ML-r2SCAN+D3 gives a-Se0.4Ge0.38Te0.22 (remark: a learned potential made the glass) a formation energy of -0.1 eV/atom.
ML-HSE06 gives Al2TeO6 (Pnma, No. 62) an estimated band gap of 4.7 eV.
ML-r2SCAN predicts that V2SnAu7 (I4/m, No. 87) has a phonon-limited resistivity at 300 K of 52 μΩ cm.
ML-r2SCANh gives Lu2Al6CuAg3O16 (P-1, No. 2) (remark: without LO-TO splitting) a highest zone-center phonon of 776 cm⁻¹.